Every entry in this file is a machine-learned estimate of what the listed functional would return, not a calculated or measured result. Some random noise has been added.

ML-estimated r2SCAN puts the segregation energy (best interface site versus semiconductor bulk, negative values favour pile-up) for an interface between amorphous Sc0.6La0.4O1.5 and Si(001) containing the Sc interstitial (remark: an idealized interface; a learned potential made the glass) at -5.1 eV.
The value we adopt for the ML-estimated r2SCAN interfacial segregation energy (energy at the preferred interface site, taking the semiconductor interior as zero) of the Cl interstitial at the plane of contact between La and Si(110) (remark: an idealized interface) is -4.9 eV.
Next is the ScGe/Si(110) interface with interstitial Cu (remark: an idealized interface), where ML-estimated r2SCAN puts the segregation energy (dopant energy at the best interface site minus that inside the semiconductor) at -1.3 eV.
Our ML-estimated r2SCAN estimate of the best-site segregation energy for a substitutional Se atom at the plane of contact between amorphous La0.6Al0.4O1.5 and Ge(001) (remark: an idealized interface; a learned potential made the glass) is -1.6 eV.
Checked the ML-estimated r2SCAN segregation energy per dopant atom for one Se atom in place of a host Si atom at the interface of NbPt2 (relaxed from COD 1523673) on Si(111) (remark: an idealized interface) and got -1.66 eV.
Entry for an interstitial Na atom placed at the NiSi2 (fluorite type)-on-SiGe(001) interface (remark: an idealized interface): ML-estimated r2SCAN interfacial segregation energy (energy at the preferred interface site, taking the semiconductor interior as zero) = about -0.9 eV.
Within the ML-estimated r2SCAN approximation, the segregation energy (best interface site versus semiconductor bulk, negative values favour pile-up) for C on the Si sublattice where VSi2 meets Si(110) (remark: an idealized interface) takes the value about -1.33 eV.
ML-estimated r2SCAN puts the bulk-to-interface transfer energy (dopant energy at the best interface site minus that in the semiconductor) for one Li atom in an interstitial position placed at the Tm (hcp)-on-SiGe(110) interface (remark: an idealized interface) at about -0.9 eV.
Going by ML-estimated r2SCAN, the segregation energy (energy change on moving the dopant from inside the semiconductor to its most stable interface site) for an extra H atom between lattice sites where Li meets Ge(110) (remark: an idealized interface) should be about -1.6 eV.
For the interface segregation energy (referenced to the dopant inside the semiconductor, negative if the best interface site attracts it) of an interface between LaGe and Si(111) containing H at an interstitial site (remark: an idealized interface), ML-estimated r2SCAN yields -1.3 eV.
For H at an interstitial site at the interface of Si(110) with an overlayer of ScGe (CrB type) (remark: an idealized interface), we find the ML-estimated r2SCAN segregation energy (energy change on moving the dopant from inside the semiconductor to its most stable interface site) to be about -1.39 eV.
For substitutional Sb sitting between the LuSi film and the SiGe(001) surface (remark: an idealized interface), we find the ML-estimated r2SCAN solute segregation energy (energy with the dopant at its preferred interface site less that with it in the semiconductor) to be -0.10 eV.
Checked the ML-estimated r2SCAN solute segregation energy (energy with the dopant at its preferred interface site less that with it in the semiconductor) for F at an interstitial site at the interface that Ge(111) forms with BaSi (remark: an idealized interface) and got -4.1 eV.
